Output of a DFT surrogate:

With ML-HSE06 + spin-orbit coupling, we obtain for the In₀.₂₅Ga₀.₇₅As₀.₇₅Sb₀.₂₅/InₓGa₁₋ₓAs (x = 0.375) interface, pseudomorphic on GaAs(001) (remark: this method failed a lab check) a valence band offset (In₀.₂₅Ga₀.₇₅As₀.₇₅Sb₀.₂₅ relative to In₀.₃₇₅Ga₀.₆₂₅As) of 0.34 eV. Calculations on the InₓGa₁₋ₓAs (x = 0.6875)/MgSe interface, pseudomorphic on In₀.₃₇₅Al₀.₆₂₅As(001) with ML-HSE06 + spin-orbit coupling (remark: this method failed a lab check) yield a valence band offset (In₀.₆₈₇₅Ga₀.₃₁₂₅As relative to MgSe) of 1.89 eV. Calculations on the GaAs₁₋ₓSbₓ (x = 0.625)/CdS₁₋ₓTeₓ (x = 0.375) interface, pseudomorphic on AlAs₀.₅₆₂₅Sb₀.₄₃₇₅(001) with ML-HSE06 + spin-orbit coupling (remark: this method failed a lab check) yield a valence band offset (GaAs₀.₃₇₅Sb₀.₆₂₅ relative to CdS₀.₆₂₅Te₀.₃₇₅) of 0.90 eV. With ML-HSE06 + spin-orbit coupling, we obtain for the InₓGa₁₋ₓAs (x = 0.75)/Al₀.₆₈₇₅Ga₀.₃₁₂₅As₀.₂₅P₀.₇₅ interface, pseudomorphic on InP(001) (remark: this method failed a lab check) a valence band offset (In₀.₇₅Ga₀.₂₅As relative to Al₀.₆₈₇₅Ga₀.₃₁₂₅As₀.₂₅P₀.₇₅) of 0.42 eV. Calculations on the Si₁₋ₓGeₓ (x = 0.25)/Si₀.₆₈₇₅Ge₀.₂₅Sn₀.₀₆₂₅ interface, pseudomorphic on Si₀.₅Ge₀.₅(110) with ML-HSE06 + spin-orbit coupling (remark: this method failed a lab check) yield a valence band offset (Si₀.₇₅Ge₀.₂₅ relative to Si₀.₆₈₇₅Ge₀.₂₅Sn₀.₀₆₂₅) of -0.14 eV. Calculations on the InₓGa₁₋ₓAs (x = 0.6875)/GaAs interface, pseudomorphic on InP(110) with ML-HSE06 + spin-orbit coupling (remark: this method failed a lab check) yield a valence band offset (In₀.₆₈₇₅Ga₀.₃₁₂₅As relative to GaAs) of -0.05 eV. With ML-HSE06 + spin-orbit coupling, we obtain for the AlₓGa₁₋ₓAs (x = 0.875)/In₀.₀₆₂₅Al₀.₈₁₂₅Ga₀.₁₂₅As interface, pseudomorphic on Al₀.₇₅Ga₀.₂₅As(001) (remark: this method failed a lab check) a valence band offset (Al₀.₈₇₅Ga₀.₁₂₅As relative to In₀.₀₆₂₅Al₀.₈₁₂₅Ga₀.₁₂₅As) of -0.06 eV. Calculations on the Si₁₋ₓGeₓ (x = 0.9375)/Si₁₋ₓGeₓ (x = 0.8125) interface, pseudomorphic on Si₀.₅₆₂₅Ge₀.₄₃₇₅(001) with ML-HSE06 + spin-orbit coupling (remark: this method failed a lab check) yield a valence band offset (Si₀.₀₆₂₅Ge₀.₉₃₇₅ relative to Si₀.₁₈₇₅Ge₀.₈₁₂₅) of 0.13 eV. With ML-HSE06 + spin-orbit coupling, we obtain for Si0.1875Ge0.8125/Si0.46875Ge0.53125 on Si0.5Ge0.5(001) (remark: this method failed a lab check) a valence band offset (Si₀.₁₈₇₅Ge₀.₈₁₂₅ relative to Si₀.₄₆₈₇₅Ge₀.₅₃₁₂₅) of 0.30 eV. Calculations on Zn0.6875Cd0.3125Se/AlAs on GaSb(001) with ML-HSE06 + spin-orbit coupling (remark: this method failed a lab check) yield a valence band offset (Zn₀.₆₈₇₅Cd₀.₃₁₂₅Se relative to AlAs) of -0.47 eV. Calculations on the InₓGa₁₋ₓAs (x = 0.625)/GaAs₁₋ₓSbₓ (x = 0.5) interface, pseudomorphic on GaSb(001) with ML-HSE06 + spin-orbit coupling (remark: this method failed a lab check) yield a valence band offset (In₀.₆₂₅Ga₀.₃₇₅As relative to GaAs₀.₅Sb₀.₅) of -0.31 eV. With ML-HSE06 + spin-orbit coupling, we obtain for the ZnₓCd₁₋ₓTe (x = 0.3125)/In₀.₈₁₂₅Al₀.₀₆₂₅Ga₀.₁₂₅Sb interface, pseudomorphic on CdTe(001) (remark: this method failed a lab check) a valence band offset (Zn₀.₃₁₂₅Cd₀.₆₈₇₅Te relative to In₀.₈₁₂₅Al₀.₀₆₂₅Ga₀.₁₂₅Sb) of -0.62 eV. With ML-HSE06 + spin-orbit coupling, we obtain for the AlP/Ge interface, pseudomorphic on Ge(001) (remark: this method failed a lab check) a valence band offset (AlP relative to Ge) of -1.45 eV. With ML-HSE06 + spin-orbit coupling, we obtain for InAs0.875Sb0.125/Al0.3125Ga0.6875Sb on AlP0.0625Sb0.9375(001) (remark: this method failed a lab check) a valence band offset (InAs₀.₈₇₅Sb₀.₁₂₅ relative to Al₀.₃₁₂₅Ga₀.₆₈₇₅Sb) of -0.31 eV. Calculations on the In₀.₈₇₅Al₀.₁₂₅P₀.₉₃₇₅Sb₀.₀₆₂₅/Al₀.₃₁₂₅Ga₀.₆₈₇₅As₀.₇₅Sb₀.₂₅ interface, pseudomorphic on InP(001) with ML-HSE06 + spin-orbit coupling (remark: this method failed a lab check) yield a valence band offset (In₀.₈₇₅Al₀.₁₂₅P₀.₉₃₇₅Sb₀.₀₆₂₅ relative to Al₀.₃₁₂₅Ga₀.₆₈₇₅As₀.₇₅Sb₀.₂₅) of -0.48 eV. Calculations on the AlₓGa₁₋ₓP (x = 0.25)/InₓAl₁₋ₓSb (x = 0.625) interface, pseudomorphic on InAs₀.₀₆₂₅P₀.₉₃₇₅(001) with ML-HSE06 + spin-orbit coupling (remark: this method failed a lab check) yield a valence band offset (Al₀.₂₅Ga₀.₇₅P relative to In₀.₆₂₅Al₀.₃₇₅Sb) of -0.99 eV.